Within ML-r2SCAN shifted to the HSE06 gap, SrGe(AsO₄)₂ in C2/m is found to have a direct absorption at 589 nm of 0.0 per μm. Pb2PdO4 in I4/mmm was studied in ML-r2SCAN meta-GGA, where its daylight through a 10 nm film equals 63.8 %. Within ML-r2SCAN+rVV10 shifted to the HSE06 gap, CaScAgTe2S in Cmcm is found to have a direct absorption at 589 nm of 6.5 per μm. Mg5Al2Ge2N8 in Pbcn was studied in ML-r2SCAN + spin-orbit coupling, where its r2SCAN gap with the coupling equals 2.93 eV. Within ML-r2SCAN+rVV10, LaMg (110)/CsBr (110) is found to have a shortest distance across of 3.04 Å. A neutral Mg-site vacancy in MgPt₅Rh in P4/mmm (Mg-rich) was studied in ML-r2SCAN meta-GGA, where its unrelaxed formation energy equals 3.57 eV. Dy₈Te₃SeS₈ in P4̄2m was studied in ML-r2SCAN meta-GGA (remark: 4f levels left out), where its gap slope with pressure equals -40 meV/GPa. Within ML-r2SCAN+rVV10, CaMgS2 in I41/amd is found to have a Debye temperature of the mean phonon frequency of 401 K. Within ML-r2SCAN meta-GGA, VCo₅ in P6̄2m is found to have a states at Fermi level of 0.91 per eV per atom. Cs2NpUSe6S2 in P-1 was studied in ML-r2SCAN+rVV10, where its distance to the next conduction band of its spin equals 0.02 eV. Bi7Nd3O18 in Cm was studied in ML-r2SCAN shifted to the HSE06 gap, where its direct absorption at 589 nm equals 0.4 per μm. FeCu5Ni4W in P2/m was studied in ML-r2SCAN meta-GGA, where its width of hyperbolic range equals 0.000 eV.